Surrogate-model predictions

crystal & symmetry & system & functional & result \\
\hline
θ-Al2O3 & C2/m & Ga on Al's site next to P on Al's site & estimated HSE06 hybrid DFT & binding energy for Ga$_\text{Al}^{0}$ + P$_\text{Al}^{-2}$ -> (Ga$_\text{Al}$–P$_\text{Al}$)$^{-2}$ (energy released on pairing) 0.15 eV \\
β-trisilicon tetranitride & - & C$_\text{i}$-Ge$_\text{Si}$ pair & ML-HSE06 hybrid DFT & binding energy for Fermi energy at the valence band edge (energy released on pairing) 0.2 eV \\
monoclinic zirconium(IV) oxide & - & Li$_\text{i}$-Ta$_\text{Zr}$ pair & estimated HSE06 hybrid DFT & binding energy for Ta$_\text{Zr}^{0}$ + Li$_\text{i}^{+1}$ -> (Ta$_\text{Zr}$–Li$_\text{i}$)$^{+1}$ (energy released on pairing) 0.14 eV \\
InGaZnO4 & P2/m & B on Zn's site next to Sn on In's site, an ordered alloy & ML-predicted HSE06 hybrid DFT & binding energy for B$_\text{Zn}^{+1}$ + Sn$_\text{In}^{+1}$ -> (B$_\text{Zn}$–Sn$_\text{In}$)$^{+2}$ (energy released on pairing) -0.28 eV \\
hexagonal lanthanum sesquioxide & - & Mn$_\text{i}$-B$_\text{La}$ pair & ML-estimated HSE06 hybrid DFT & binding energy for B$_\text{La}^{0}$ + Mn$_\text{i}^{-1}$ -> (B$_\text{La}$–Mn$_\text{i}$)$^{-1}$ (energy released on pairing) 1.62 eV \\
cubic Sc2O3 & Ia-3 & Mn on Sc's site next to Ti on Sc's site & ML-predicted HSE06 hybrid DFT & binding energy for Mn$_\text{Sc}^{-1}$ + Ti$_\text{Sc}^{+1}$ -> (Mn$_\text{Sc}$–Ti$_\text{Sc}$)$^{0}$ (energy released on pairing) 0.44 eV \\
rock-salt magnesium monoxide & - & Co$_\text{i}$-Be$_\text{i}$ pair & ML-predicted HSE06 hybrid DFT & binding energy for Be$_\text{i}^{+2}$ + Co$_\text{i}^{+3}$ -> (Be$_\text{i}$–Co$_\text{i}$)$^{+5}$ (energy released on pairing) -1.81 eV \\
wurtzite ZnO & P63mc & Nb on Zn's site next to Ta on Zn's site & ML-HSE06 hybrid DFT & binding energy for neutral defects (energy released on pairing) -0.24 eV \\
C & Fd-3m & As on C's site next to Se on C's site & ML-HSE06 hybrid DFT & binding energy for As$_\text{C}^{+1}$ + Se$_\text{C}^{+1}$ -> (As$_\text{C}$–Se$_\text{C}$)$^{+2}$ (energy released on pairing) -2.13 eV \\
w-aluminium nitride & - & O$_\text{N}$-B$_\text{Al}$ pair & ML-predicted HSE06 hybrid DFT & binding energy for Fermi energy at mid-gap (energy released on pairing) 0.73 eV \\
beta-carborundum & - & vanadium substituting for C adjacent to F substituting for Si & ML-estimated HSE06 hybrid DFT & binding energy for F$_\text{Si}^{+1}$ + vanadium$_\text{C}^{+1}$ -> (F$_\text{Si}$–vanadium$_\text{C}$)$^{+2}$ (energy released on pairing) 1.8 eV \\
diamond cubic elemental silicon & - & Cr$_\text{i}$-Co$_\text{i}$ pair & ML-estimated HSE06 hybrid DFT & binding energy for neutral defects (energy released on pairing) 0.58 eV \\